The following values are all machine-learning estimates of the named functional's results, rather than calculations or measurements. Some random noise has been added.

Method: estimated HSE06; property: binding energy (positive if they attract) (between neutral defects); structure: a Zr–Ni defect pair (Zr$_{\mathrm{W}}$–Ni$_{\mathrm{i}}$) in 2H-Se$_{2}$W (P6$_{3}$/mmc); value: 1.37 eV.
Modelling the Mo–Sb complex (MoSn–SbSn) in rutile SnO$_2$ with estimated HSE06, one finds that the binding energy for neutral defects (> 0 is attractive) is 1.6 eV.
We report the estimated HSE06 pair stabilization energy (energy saved by combining two neutral defects into a neutral complex) for the first-neighbour pair formed by the O adatom and the Bi_S substitutional defect in 1L WS2 as about 0.4 eV.
System: Fe on Zn's site next to Na on Zn's site in zinc-blende ZnS (F-43m); functional: estimated HSE06; association energy for neutral defects (positive if bound): about 3.4 eV.
With exchange and correlation described by estimated HSE06, the pair binding energy for neutral pair from neutral constituents (isolated defects minus complex) for Cu on Ce's site next to interstitial Zn in ceria (CeO2) (Fm-3m) is 4.66 eV.
For a Zr atom occupying a Ga lattice site complexed with a Bi atom occupying a Ga lattice site in GaP, estimated HSE06 gives the binding energy of the complex (isolated defects minus complex) for neutral defects as 0.9 eV.
For a system consisting of the Al–Co complex (Al_{Y}–Co_{i}) in cubic Y2O3, the estimated HSE06 binding energy of the complex (neutral pair from neutral constituents, isolated defects minus complex) is 2.25 eV.
The estimated HSE06 prediction for the binding energy E_b (neutral defects, > 0 is attractive) of the Ti–P complex (Ti_{i}–P_{O}) in cubic Y2O3 is about 4.9 eV.
The table lists the estimated HSE06 complex binding energy for neutral defects (> 0 is attractive) for the P_Hf-Agᵢ complex in ordered Hf₀.₅Zr₀.₅O₂ (Pc, #7, ordered alloy structure) as 2.4 eV.
The entry for the complex formed by a cobalt-for-silicon substitution and a gold-for-silicon substitution in sinoite (Si<sub>2</sub>N<sub>2</sub>O) records the estimated HSE06 pair binding energy for neutral pair from neutral constituents (> 0 is attractive) as about 2.0 eV.
